Surrogate-model predictions

- CoSi(100) grown on InP(100): ML-r²SCAN+rVV10 (remark: this method failed a lab check: work of separation) W<sub>sep</sub> 2.35 J m⁻²
- perovskite CaSnO<sub>3</sub>(100) grown on TiO<sub>2</sub>(101) (P4<sub>2</sub>/mnm): ML-r²SCAN+rVV10 W<sub>sep</sub> 1.24 J m⁻²
- BaNbO<sub>3</sub>(111) grown on WC(10-11): ML-r²SCAN+rVV10 W<sub>sep</sub> 2.94 J m⁻²
- Pt(111) grown on Li(100): ML-r²SCAN+rVV10 W<sub>sep</sub> 3.54 J m⁻²
- NbC(100) grown on BeO(10-10): ML-r²SCAN+rVV10 (remark: this method failed a lab check: work of separation) W<sub>sep</sub> 0.71 J m⁻²
- FeSn(0001) grown on TiIr<sub>3</sub>(110): ML-r²SCAN+rVV10 W<sub>sep</sub> 4.63 J m⁻²
- Ta(110)–LiAlO<sub>2</sub>(100) (γ-LiAlO2 structure) interface: ML-r²SCAN+rVV10 (remark: this method failed a lab check: a work of adhesion's change between two substrates) W<sub>sep</sub> 1.21 J m⁻²
- W<sub>2</sub>B(211) grown on YGe(010): ML-r²SCAN+rVV10 W<sub>sep</sub> 3.53 J m⁻²